Approximate values from a learned model for real and hypothetical materials:

Compound; Symmetry; System; Theory; Remark; Result
rhombohedral Ti2O3 (0001)/cubic Ba2MgWO6 (110) Schottky contact; -; -; ML-r2SCAN+rVV10 with HSE06 band edges; this method failed a lab check; Φ_Bn 0.31 eV
LiSr2BiTe; C2/c; Bi and Sr on each other's sites, charge: 0; ML-r2SCAN+rVV10; -; swap energy ΔE_swap for two nearby atoms 5.31 eV
KSc2NbS4; P2/c, monoclinic; -; ML-r²SCAN; -; elastic shear modulus 45.9 GPa
La2Al2Y15; P1; -; ML-r²SCAN; -; Drude plasma frequency 1.13 eV
Ca6Mg4Ti5O20; P-1, triclinic; -; ML-r²SCAN; without LO-TO splitting; highest Γ-point phonon frequency 786 cm^-1
Fr6Cs12K3In2Sb9; Cm, monoclinic; -; ML-r2SCAN+rVV10; -; formation energy from the elements -0.59 eV per atom
AlP3O9; Cc, monoclinic; (22-1) slab; ML-r²SCAN; -; ionization energy 7.92 eV
Sr7MgPt2O12; R3m; -; ML-r²SCAN; -; elastic shear modulus 56 GPa
CaNb2O6; P42/mnm, tetragonal; (110) slab, from the bulk band edges; ML-r²SCAN; -; ionization energy 7.15 eV
amorphous Sb10Sn11Te55S24; -; -; ML-r2SCAN+rVV10; a learned potential made the glass; E-modulus 21.3 GPa
Mg2Pd9Bi; P4/mmm; -; ML-r²SCAN; -; estimated bandgap 0.00 eV
Sr3Cu3Sc4O12; I4/mcm, tetragonal; -; ML-r2SCAN and HSE06; -; ε_s 21.4
ZrZnAl; I41/amd, tetragonal; (116) slab; ML-r2SCAN+rVV10; -; E_surf 2.00 J m⁻²
LuZrAlPd; R-3m, rhombohedral; -; ML-r²SCAN; -; Drude plasma frequency 2.74 eV
Ti3Ru2OsP3; Cm, monoclinic; -; ML-r2SCAN+rVV10; -; bulk modulus 237 GPa
Y2O3; C2/m, monoclinic; point defect Hf_Y, at the allowed chemical potentials that minimize its formation energy; ML-r2SCAN with HSE06 band edges; further charges may be stable; energy of defect formation with the Fermi level at the gap centre -1.46 eV
Sr0.5Pb0.5Sn0.75Ti0.25O3/PbZrO3 heterojunction (substrate: Ba0.5Pb0.5Hf0.75Ti0.25O3(001)); -; -; an ML model of a dielectric-dependent hybrid+SOC; this method failed a lab check; valence-band offset (first layer minus the second layer) -0.28 eV
Ta3Ga2FeO12; Ama2, orthorhombic; T = 300 K; ML-r²SCAN; -; phonon thermal conductivity of the isotopically pure crystal 5.5 W/(m·K)
amorphous Ni57Ga35W8 oxide; -; -; ML-r2SCAN with HSE06's shift; "a learned potential made the glass; this method failed a lab check"; estimated Tauc gap 3.89 eV
Li2La2Ge3O10; I4/mmm, tetragonal; -; ML-r²SCAN; -; ε_s 22.4
SrZr8Be7P16; Aea2, orthorhombic; -; ML-r²SCAN; -; average LTC at 300 K excluding isotope scattering, from r2SCAN Boltzmann transport calculations 7.4 W/(m·K)
HgZn3Te4; P-43m, cubic; Hg_Zn + Zn_Hg antisite pair, charge: 0; ML-r2SCAN+rVV10; -; swap energy ΔE_swap for two nearby atoms -0.01 eV
Li (110)/ZnTiO3 (0001); -; -; ML-r2SCAN+rVV10; this method failed a lab check; interface separation energy 2.16 J m⁻²
CoZr2O5; Cmcm, orthorhombic; (110) slab; ML-r²SCAN; -; E_surf 0.89 J m⁻²